Calculated results with some random noise added

We ran approximate HSE06 on a Mg–vacancy defect pair (MgHf–VO) in monoclinic HfO2 and found that its binding energy (positive if they attract) (Mg_Hf(-2) + v_O(+1) → Mg_Hf–v_O(-1)) is 1.12 eV.
When a N–Si defect pair (NC–SiC) in 4H-CSi (P6_3mc) is calculated with approximate HSE06, the transition level above valence band (+1/-1) is 3.23 eV.
When a Hf–Ti defect pair (HfZr–TiZr) in monoclinic O2Zr is calculated with approximate HSE06, the binding energy (positive if they attract) (Hf_Zr(0) + Ti_Zr(-1) → Hf_Zr–Ti_Zr(-1)) is 0.26 eV.